Estimates, from a fitted model

Columns: ML-estimated fundamental band gap [eV]; ML-estimated bulk modulus [GPa]; ML-estimated highest optical phonon frequency [cm-1]; ML-estimated formation energy [eV per atom]; ML-estimated atomic volume Ω [Å³]
Sr4Mn2Co0.98Ni0.02O9 | 1.46 129 685 -2.58 12.89
Fe4Gd11O11Te2 | 0.89 105 507 -2.69 17.15
AsLaS3Zn3 | 1.41 67 326 -1.17 20.9
rhombohedral B3Ca3InO9 (R-3) | 5.09 104 1315 -2.94 11.61
Cs2Sn0.77In0.23I5.93 | 1.24 10.4 177 -1.08 45.0
Mg0.88Mn0.12SiN2 | 4.26 182 994 -1.37 10.90
AgAuI4 | 0.92 18.4 170 -0.16 34.0
EuKS4Sn | 1.51 27.1 368 -1.35 26.8
Er3LaS6 | 2.31 78 338 -2.37 23.2
Hg3Br2O2 (I213) | 2.28 45.4 528 -0.55 21.9
Ti(SnS2)2 | 0.78 34.2 358 -0.88 22.7
ErTiPO6 | 3.61 134 1124 -3.26 11.76
LiCr0.36Mn1.64O4 | 1.29 120 675 -2.12 10.07
Cd9Cl8H19O19Y3 | 4.45 54 2397 -1.56 12.46
ZnO0.77S0.23 | 2.88 117 531 -1.61 13.65
Cs2P2PdS6 | 2.13 13.4 637 -0.83 28.8
TlCr5Te8 | 0.18 43.7 245 -0.39 25.6
Ga4GeSe7 (Pc) | 2.50 37.0 300 -0.69 25.2
BiIn6Te10 | 0.79 25.2 183 -0.37 34.7
cubic Al0.1In0.9As (F-43m) | 0.62 61 322 -0.32 27.3
tetragonal AgCuHgGe0.3Si0.7Te4 (I-4) | 0.63 48.0 357 -0.15 28.8
Cu1.92Cd0.686Mn0.294Ge0.18Si0.85S4 | 2.43 85 519 -0.65 19.32
LiSn2AuO6 | 2.69 129 710 -1.53 11.83
Mg0.4095Zn2.3205Al0.18N2 | 2.18 143 682 -0.43 11.66